| formula | space group | case | functional | remark | E_form at the VBM (q = +1) [eV] |
|---|---|---|---|---|---|
| Ba3V2O8 | R-3m | Mo on V's site, in the growth that favours it most | ML-r2SCAN with HSE06 band edges | further charges may be stable | -3.91 |
| C₁₀H₁₆O₄ | P2₁, No. 4 | H self-interstitial (Hᵢ), under the most favorable growth conditions for the defect | ML-r2SCAN with HSE06 band edges | further charges may be stable | -1.07 |
| ZnBeSi₂As₄ | I4̄, No. 82 | Mg dopant on a Be site (MgBe), under the most favorable growth conditions for the defect | ML-r2SCAN with HSE06 band edges | further charges may be stable | 0.80 |
| Mg3TeO6 | R-3 | interstitial O, in the growth that favours it most | ML-r2SCAN with HSE06 band edges | further charges may be stable | 2.04 |
| Mg₅Se₄S | Immm, No. 71 | Al interstitial (Alᵢ), under the most favorable growth conditions for the defect | ML-r2SCAN with HSE06 band edges | further charges may be stable | 0.79 |
| Sn₂Ga₂CaO₈ | P2₁/c, No. 14 | F dopant on an O site (FO), under the most favorable growth conditions for the defect | ML-r2SCAN with HSE06 band edges | further charges may be stable | -2.38 |
| Zn₃GdO₄ | P1̄, No. 2 | Zn vacancy (VZn), under the most favorable growth conditions for the defect | ML-r2SCAN with HSE06 band edges | further charges may be stable | 1.99 |
| CaCo2O4 | Pnma | interstitial H, in the growth that favours it most | ML-r2SCAN with HSE06 band edges | further charges may be stable | -0.17 |
| K₂GeSe₃ | P1̄, No. 2 | H interstitial (Hᵢ), under the most favorable growth conditions for the defect | ML-r2SCAN+rVV10 with HSE06 band edges | further charges may be stable | 0.12 |
| SrTiO3 | C2221 | interstitial Sr, in the growth that favours it most | ML-r2SCAN with HSE06 band edges | further charges may be stable | 2.77 |
| ZnAc₂GeO₆ | P2₁/c, No. 14 | Mn dopant on a Zn site (MnZn), under the most favorable growth conditions for the defect | ML-r2SCAN with HSE06 band edges | further charges may be stable | -2.25 |
| AlSiSe3 | P-31m | P on Se's site, in the growth that favours it most | ML-r2SCAN+rVV10 with HSE06 band edges | further charges may be stable | 1.00 |
| MgO | Fm-3m | Mn on Mg's site, in the growth that favours it most | ML-r2SCAN with HSE06 band edges | further charges may be stable | -2.61 |
| Ge2O2(TeO3) | Aem2 | interstitial Te, in the growth that favours it most | ML-r2SCAN+rVV10 with HSE06 band edges | further charges may be stable | 1.05 |
| Ge2SiTe4 | P21/c | Ge on Si's site, in the growth that favours it most | ML-r2SCAN+rVV10 with HSE06 band edges | further charges may be stable | 0.50 |
| SnS2 | I-42d | Sb on Sn's site, in the growth that favours it most | ML-r2SCAN with HSE06 band edges | further charges may be stable | -0.66 |
| Hf3Ni4Bi4 | I-42m | C on Bi's site, in the growth that favours it most | ML-r2SCAN with HSE06 band edges | further charges may be stable | 5.65 |
| YLa₃O₆ | R3̄, No. 148 | H interstitial (Hᵢ), under the most favorable growth conditions for the defect | ML-r2SCAN with HSE06 band edges | further charges may be stable | -1.95 |
| BaSe | Fm-3m | As on Se's site, in the growth that favours it most | ML-r2SCAN+rVV10 with HSE06 band edges | further charges may be stable | 0.48 |
| GeS | R3m, No. 160 | Ge self-interstitial (Geᵢ), under the most favorable growth conditions for the defect | ML-r2SCAN+rVV10 with HSE06 band edges | further charges may be stable | 2.30 |
| Ti₂Y₂SiO₉ | C2/m, No. 12 | Au dopant on a Ti site (AuTi), under the most favorable growth conditions for the defect | ML-r2SCAN with HSE06 band edges | further charges may be stable | 1.02 |
| zircon-type TiSiO₄ | - | F dopant on an O site (FO), under the most favorable growth conditions for the defect | ML-r2SCAN with HSE06 band edges | further charges may be stable | -2.90 |
| In₂GeS₄ | Pnma, No. 62 | N dopant on a S site (NS), under the most favorable growth conditions for the defect | ML-r2SCAN with HSE06 band edges | further charges may be stable | 2.43 |
| MgHgSi2P4 | I-4 | Zn on Mg's site, in the growth that favours it most | ML-r2SCAN with HSE06 band edges | further charges may be stable | 0.30 |
| Ba3MgTa2O9 | C2 | Tm on Ta's site, in the growth that favours it most | ML-r2SCAN with HSE06 band edges | further charges may be stable | 2.35 |
| Pd2VO4 | P4322 | Ho on V's site, in the growth that favours it most | ML-r2SCAN with HSE06 band edges | further charges may be stable | 2.12 |
| ScCuBaTe₂Se | Cmcm, No. 63 | Ni dopant on a Cu site (NiCu), under the most favorable growth conditions for the defect | ML-r2SCAN+rVV10 with HSE06 band edges | further charges may be stable | 0.25 |
| Ca2SbO3N | Pnma | N vacancy, in the growth that favours it most | ML-r2SCAN with HSE06 band edges | further charges may be stable | -0.31 |
| Zn₂BaAs₂ | Pnma, No. 62 | Tb dopant on a Zn site (TbZn), under the most favorable growth conditions for the defect | ML-r2SCAN with HSE06 band edges | further charges may be stable | 1.43 |
| MgCu₂SiSeS₃ | Cm, No. 8 | H interstitial (Hᵢ), under the most favorable growth conditions for the defect | ML-r2SCAN with HSE06 band edges | further charges may be stable | 0.90 |
| GaKS₂ | I4̄2d, No. 122 | K self-interstitial (Kᵢ), under the most favorable growth conditions for the defect | ML-r2SCAN with HSE06 band edges | further charges may be stable | -0.36 |
| AlSi₂P | I4̄2d, No. 122 | P vacancy (VP), under the most favorable growth conditions for the defect | ML-r2SCAN+rVV10 with HSE06 band edges | further charges may be stable | 2.16 |